| Crystal | Space group | Theory | Electrical resistivity at 300 K [μΩ-cm] |
|---|---|---|---|
| DyAl2Si2 | P-3m1 | ML-DFT (PBEsol) | 13.8 |